Estimated by a model fitted to DFT

1. L10 MnPt(001) on top of fcc Pt(100): ML-predicted r2SCAN+rVV10 work of separation per unit area 6.03 J/m^2
2. cubic GaSb(100) on top of tetragonal KGa₃(112): ML-predicted r2SCAN+rVV10 work of separation per unit area 1.17 J/m^2
3. cubic TiC(100) on top of orthorhombic HfSi₂(010): ML-predicted r2SCAN+rVV10 work of separation per unit area 2.57 J/m^2
4. R-3m B13C2(01-12) on Pnma Cr3C2(001): ML-predicted r2SCAN+rVV10 work of separation per unit area 5.33 J/m^2
5. Al₃Sc(111)/sinoite-structured Si₂N₂O(110): ML-predicted r2SCAN+rVV10 (remark: this method failed its lab check) interface separation energy 1.88 J/m^2
6. P63/mmc Sr(10-10) on Fddd RuGa2(001): ML-predicted r2SCAN+rVV10 (remark: this method failed a lab check: work of separation) work of separation per unit area 2.01 J/m^2
7. P-43m Cu3TaSe4(110) on Fm-3m HgF2(100): ML-predicted r2SCAN+rVV10 work of separation per unit area 0.95 J/m^2
8. P42/mnm MnF2(110) on Fm-3m Rb2PtCl6(110): ML-predicted r2SCAN+rVV10 work of separation per unit area 0.36 J/m^2
9. rhombohedral Bi(0001) on top of body-centered tetragonal In(001): ML-predicted r2SCAN+rVV10 work of separation per unit area 0.57 J/m^2
10. P-6m2 NbN(10-12) on Pm-3m SrMg(111): ML-predicted r2SCAN+rVV10 work of separation per unit area 2.71 J/m^2
11. trigonal CaMg₂Sb₂(0001) on top of rhombohedral AlF₃(0001): ML-predicted r2SCAN+rVV10 work of separation per unit area 1.1 J/m^2
12. antifluorite K₂Te(111) on top of orthorhombic Ca₂Ge(100): ML-predicted r2SCAN+rVV10 work of separation per unit area 0.55 J/m^2
13. Fm-3m AcH2(111) on P4/mmm PdHg(110): ML-predicted r2SCAN+rVV10 work of separation per unit area 1.98 J/m^2
14. tetragonal CaO₂(001) on top of tetragonal SrHCl(001): ML-predicted r2SCAN+rVV10 work of separation per unit area 0.25 J/m^2
15. CsCl-type SmRh(110) on top of trigonal TiSe₂(0001): ML-predicted r2SCAN+rVV10 work of separation per unit area 1.65 J/m^2
16. TiN(001)/MnP-structured NiSi(111): ML-predicted r2SCAN+rVV10 (remark: this method has passed no lab check, and failed one on pairs that react) interface separation energy 1.99 J/m^2
17. chalcopyrite CuInTe₂(103) on top of zircon-type CaCrO₄(101): ML-predicted r2SCAN+rVV10 work of separation per unit area 0.69 J/m^2
18. cubic CoSi₂(110) on top of rhombohedral CaSnF₆(011̄2): ML-predicted r2SCAN+rVV10 (remark: this method failed a lab check: work of separation) work of separation per unit area 0.73 J/m^2
19. tetragonal NbPd₃(101) on top of CrB-type TaB(111): ML-predicted r2SCAN+rVV10 work of separation per unit area 4.82 J/m^2
20. fcc Pb(100) on top of orthorhombic RuSb₂(010): ML-predicted r2SCAN+rVV10 (remark: this method failed a lab check: work of separation) work of separation per unit area 1.07 J/m^2
21. trigonal Ag₂F(101̄0) on top of δ-Ni₂Si(001): ML-predicted r2SCAN+rVV10 work of separation per unit area 2.16 J/m^2
22. Im-3m Fe(110) on Pnma NiSi(011): ML-predicted r2SCAN+rVV10 work of separation per unit area 3.76 J/m^2
23. Fm-3m RbBr(100) on I4/mcm TlInTe2(110): ML-predicted r2SCAN+rVV10 work of separation per unit area 0.21 J/m^2
24. hexagonal NbSe₂(0001) on top of trigonal Ag₂F(101̄0): ML-predicted r2SCAN+rVV10 work of separation per unit area 0.85 J/m^2